README: all listed values are machine-learned estimates of what the stated method would give and should not be cited as calculations or measurements. Some random noise has been added.

Going by ML-predicted r2SCAN, the interfacial dopant segregation energy for one H atom in an interstitial position at the plane of contact between SrSi and Ge(001) (remark: an idealized interface) should be about -1.4 eV.
Result for interstitial Zr where ScSi meets Ge(001) (remark: an idealized interface), ML-predicted r2SCAN level, bulk-to-interface segregation energy: -2.9 eV.
Here the work of adhesion (energy per area to part the interface into relaxed surfaces, leaving the impurity where the energy is lower) for Sn(100)/YF3(001) (β-YF3 structure) with H at a coverage of 1.12 ML between film and substrate (remark: this method failed a lab check: a work of adhesion's change between two substrates) is given by ML-predicted r2SCAN+rVV10 as 0.2 J/m².
Applied to the S_C substitutional defect immediately neighbouring one Nb atom in an interstitial position in SiC (P63mc), ML-predicted HSE06 gives the neutral-pair binding energy (positive when the pair is more stable than its separate neutral parts) as 0.7 eV.
ML-predicted HSE06 defect-pair binding energy for the N_i defect and a single O atom replacing P side by side in InP (F-43m) (remark: all defects neutral): about 1.2 eV.
If ML-predicted r2SCAN is used for one Be atom in place of a host Si atom at the ErZn12/SiGe(110) interface (remark: an idealized interface), the resulting minimum segregation energy (interface minus semiconductor interior, at the most favourable site) is -0.9 eV.
As for a film of Sc(0001) on Si2N2O(110) (sinoite structure) with F at 13.9 atoms per nm² at the interface (remark: this method failed its lab check), the work of separation (relaxed separated slabs minus the joined interface, per unit area, with the impurity on its preferred side) with ML-predicted r2SCAN+rVV10 comes out at about 1.8 J/m².
